A fitted model's guesses for known or invented materials.

crystal  space group  method  result
MgMoTeO$_{6}$  P$\bar{4}$2$_{1}$m  ML-r2SCAN and r2SCAN+rVV10  electronic dielectric constant 4.30
MgPdF$_{6}$  R$\bar{3}$  ML-HSE  electronic dielectric constant 2.65
Sr(BH$_{4}$)$_{2}$  Pbcn  ML-HSE  electronic dielectric constant 2.58
Ag$_{3}$TeBr  P2$_{1}$3  ML-HSE  electronic dielectric constant 7.41
Ca$_{2}$BeS$_{3}$  P1  ML-r²SCAN  r2SCAN-calculated ε$_{inf}$ 4.74
Ge$_{3}$Mo$_{3}$S$_{9}$O$_{2}$  P$\bar{6}$m2  ML-HSE  electronic dielectric constant 7.71
ZrAs2O7  C2/c  ML-HSE  electronic dielectric constant 3.16
K$_{2}$InPuO$_{6}$  Fm$\bar{3}$m  ML-r2SCANh  electronic dielectric constant 4.62
In$_{2}$SiO$_{5}$  C2/c  ML-PBE0  electronic dielectric constant 3.37
CsTlZnF6  Imma  ML-r²SCAN  r2SCAN-calculated ε$_{inf}$ 2.50
Al$_{2}$ZrO$_{5}$  Pnma  ML-r²SCAN  r2SCAN-calculated ε$_{inf}$ 3.90
KFeGe$_{2}$SiO$_{8}$  P$\bar{1}$  ML-HSE  electronic dielectric constant 2.73
MnGaMoO$_{6}$  P4$_{2}$nm  ML-r2SCAN and HSE06  electronic dielectric constant 6.67
Th$_{2}$ZrO$_{6}$  P$\bar{3}$m1  ML-HSE  electronic dielectric constant 4.48
Ca2NiWO6  P21/c  ML-HSE06, on the structure from r2SCAN+U  electronic dielectric constant 4.35
LaLuTe$_{3}$  Fddd  ML-r2SCAN and r2SCAN+rVV10  electronic dielectric constant 8.4